Estimated by a model fitted to DFT

cubic V (100)/hexagonal AuSn (10-11) interface by ML-estimated r2SCAN+rVV10 -> W_sep 3.19 J m-2
cubic LaZn (100)/tetragonal BaTiO3 (100) interface by ML-estimated r2SCAN+rVV10 (remark: this method failed a lab check: work of separation) -> W_sep 3.06 J m-2
hexagonal Ru (10-11)/tetragonal CuGaSe2 (103) interface by ML-estimated r2SCAN+rVV10 (remark: this method failed a lab check: work of separation) -> W_sep 3.06 J m-2
TiAl (101)/Ta3N5 (011) by ML-estimated r2SCAN+rVV10 (remark: this method failed its lab check) -> W_sep 2.4 J m-2
cubic HoTl (100)/orthorhombic NbB (111) interface by ML-estimated r2SCAN+rVV10 -> W_sep 3.46 J m-2
cubic Ca (111)/cubic Ni (100) interface by ML-estimated r2SCAN+rVV10 -> W_sep 2.79 J m-2
orthorhombic Y3Ge5 (001)/tetragonal Ba2CaWO6 (112) interface by ML-estimated r2SCAN+rVV10 (remark: this method failed a lab check: work of separation) -> W_sep 1.31 J m-2
Fm-3m Au(100) on P-3m1 Ge2As2Te5(0001) by ML-estimated r2SCAN+rVV10 (remark: this method failed a lab check: work of separation) -> W_sep 1.11 J m-2
Cu(001) on ZnF2(110) (rutile structure) by ML-estimated r2SCAN+rVV10 (remark: this method failed a lab check: a work of adhesion's change between two substrates) -> W_sep 0.74 J m-2
hexagonal LiPd (0001)/cubic RhSi (100) interface by ML-estimated r2SCAN+rVV10 -> W_sep 2.76 J m-2
P42/mnm TaO2(100) on I4/mmm MoSi2(001) by ML-estimated r2SCAN+rVV10 -> W_sep 1.47 J m-2
TaN (11-20) (P-62m)/trigonal BaMg2Bi2 (10-11) interface by ML-estimated r2SCAN+rVV10 (remark: this method failed a lab check: work of separation) -> W_sep 1.12 J m-2
cubic Pb (111)/cubic C (110) interface by ML-estimated r2SCAN+rVV10 (remark: this method failed a lab check: work of separation) -> W_sep 2.3 J m-2
Im-3m Cr(110) on Fm-3m Al(111) by ML-estimated r2SCAN+rVV10 -> W_sep 3.8 J m-2
orthorhombic IrSi (101)/trigonal CaCd2As2 (10-11) interface by ML-estimated r2SCAN+rVV10 (remark: this method failed a lab check: work of separation) -> W_sep 1.39 J m-2
hexagonal YbSi2 (11-20)/tetragonal K2MgH4 (001) interface by ML-estimated r2SCAN+rVV10 (remark: this method failed a lab check: work of separation) -> W_sep 0.53 J m-2
I4/mmm TiGa3(112) on R-3c Ga2O3(01-12) by ML-estimated r2SCAN+rVV10 (remark: this method failed a lab check: work of separation) -> W_sep 1.9 J m-2
cubic Li (100)/cubic Co2FeAl (100) interface by ML-estimated r2SCAN+rVV10 -> W_sep 2.55 J m-2
Ag(001) on Al-ended Ta2AlC(0001) (211 MAX structure) by ML-estimated r2SCAN+rVV10 (remark: this method has passed no lab check, and failed one on pairs that react) -> W_sep 2.68 J m-2
cubic Si (100)/rhombohedral KLaO2 (10-14) interface by ML-estimated r2SCAN+rVV10 -> W_sep 1.64 J m-2
CoAl (110)/SrMoO4 (112) by ML-estimated r2SCAN+rVV10 (remark: this method failed a lab check: a work of adhesion's change between two substrates) -> W_sep 0.87 J m-2
C2/c LaNbO4(22-1) on R-3m RbTmO2(10-14) by ML-estimated r2SCAN+rVV10 -> W_sep 1.12 J m-2
tetragonal ZrO2 (001)/tetragonal Cu2ZnSnS4 (100) interface by ML-estimated r2SCAN+rVV10 -> W_sep 0.53 J m-2
tetragonal CuAl2 (211)/hexagonal Ti (0001) interface by ML-estimated r2SCAN+rVV10 -> W_sep 3.8 J m-2